{"formula": "InxGa1−xAs (x = 0.25)/InxAl1−xAs (x = 0.1875), strained to InP (001)", "xc": "ML-HSE06 + spin-orbit coupling", "remark": "this method failed a lab check", "valence band step from In0.1875Al0.8125As to In0.25Ga0.75As [eV]": 0.43}
{"formula": "CaScAsSe", "sg": "R3m", "case": "Cl on Se's site, in the growth that favours it most", "xc": "ML-r²SCAN+rVV10 with HSE06 band edges", "remark": "further charges may be stable", "E_form (E_F at midgap) [eV]": -0.19}
{"formula": "ZrSiTe/single-layer BiOCl contact", "xc": "ML-r²SCAN+rVV10 with HSE06 band edges", "remark": "this method failed a lab check", "n-type Schottky barrier height [eV]": 0.21}
{"formula": "amorphous ZrZnSiON (30.5 at.% Zr, 4.8 at.% Zn, 1.5 at.% Si, 52.5 at.% O and 10.8 at.% N)", "xc": "ML-r²SCAN+rVV10", "remark": "a learned potential made the glass", "Young's modulus [GPa]": 138}
{"formula": "KMg3O5", "sg": "Pmn2_1", "xc": "ML-r²SCAN+rVV10", "formation energy from the elements [eV atom⁻¹]": -2.10}
{"formula": "COTh6", "sg": "P-31c", "case": "(0001)-oriented surface", "xc": "ML-r2SCAN", "specific surface energy [J/m²]": 1.02}
{"formula": "La6N2Sn3", "sg": "I4/mmm", "xc": "ML-HSE06", "estimated band gap [eV]": 0.00}
{"formula": "KN5O2Si", "sg": "Pc", "xc": "ML-HSE06", "electronic part of the relative permittivity (ε_el)": 2.41}